Estimated by a model fitted to DFT

Formula	Theory	Remark	Work of separation [J/m²]
P21/m MoTe2(001) on R-3m NaTmS2(0001)	estimated r²SCAN+rVV10	this method failed a lab check: work of separation	0.28
Pm-3m Ti3InN(100) on P4/mmm TaRu(101)	estimated r²SCAN+rVV10	-	4.29
Cd(0001) on TiO2-ended SrTiO3(001) (cubic perovskite structure)	estimated r²SCAN+rVV10	this method failed a lab check: a work of adhesion's change between two substrates	0.69
Ca(111) on ZrSiO4(100) (zircon structure)	estimated r²SCAN+rVV10	this method failed a lab check: a work of adhesion's change between two substrates	1.47